Estimates from a network trained on simulations for known or invented materials (not simulated directly).

zinc telluride/CdSSe (Se content 81.25%) heterojunction, strained to Al0.5Ga0.5Sb (001); ML-HSE06 + spin-orbit coupling; estimated energy gap of CdS0.1875Se0.8125: 1.42 eV
In0.9375Al0.0625As0.875Sb0.125/In0.6875Ga0.3125Sb on InAs0.5Sb0.5(001); ML-HSE06 + spin-orbit coupling; estimated energy gap of In0.6875Ga0.3125Sb: 0.127 eV
MgS0.25Se0.625Te0.125/In0.8125Al0.1875P on GaSb(001); ML-HSE06 + spin-orbit coupling; estimated energy gap of In0.8125Al0.1875P: 1.25 eV
In0.9375Ga0.0625As0.5P0.5/MgSTe (Te content 37.5%) heterojunction, strained to InP (001); ML-HSE06 + spin-orbit coupling; estimated energy gap of MgS0.625Te0.375: 2.69 eV
In0.0625Ga0.9375As0.8125P0.1875/AlAs0.25P0.75 on GaAs(001); ML-HSE06 + spin-orbit coupling; estimated energy gap of AlAs0.25P0.75: 1.87 eV
InGaSb (In content 43.75%)/AlGaSb (Al content 37.5%) heterojunction, strained to In0.3125Ga0.6875Sb (001); ML-HSE06 + spin-orbit coupling; estimated energy gap of Al0.375Ga0.625Sb: 0.81 eV
HgZnTe (Hg content 56.25%)/AlPSb (Sb content 75%) heterojunction, strained to InAs (001); ML-HSE06 + spin-orbit coupling; estimated energy gap of AlP0.25Sb0.75: 1.24 eV
InGaSb (In content 18.75%)/ZnSeTe (Te content 31.25%) heterojunction, strained to In0.625Al0.375As (001); ML-HSE06 + spin-orbit coupling; estimated energy gap of ZnSe0.6875Te0.3125: 1.72 eV
In0.9375Al0.0625As0.875Sb0.125/In0.4375Al0.125Ga0.4375As heterojunction, strained to CdS0.625Te0.375 (110); ML-HSE06 + spin-orbit coupling; estimated energy gap of In0.4375Al0.125Ga0.4375As: 0.366 eV
silicon/SiGe (Ge content 62.5%) heterojunction, strained to Si0.6875Ge0.3125 (001); ML-HSE06 + spin-orbit coupling; estimated energy gap of Si0.375Ge0.625: 0.85 eV
In0.4375Al0.5625As0.4375P0.5625/HgZnSe (Hg content 18.75%) heterojunction, strained to Al0.75Ga0.25As (110); ML-HSE06 + spin-orbit coupling; estimated energy gap of Hg0.1875Zn0.8125Se: 1.67 eV
In0.5Ga0.5As0.9375Sb0.0625/In0.0625Al0.5625Ga0.375As0.4375Sb0.5625 heterojunction, strained to InP (001); ML-HSE06 + spin-orbit coupling; estimated energy gap of In0.0625Al0.5625Ga0.375As0.4375Sb0.5625: 1.41 eV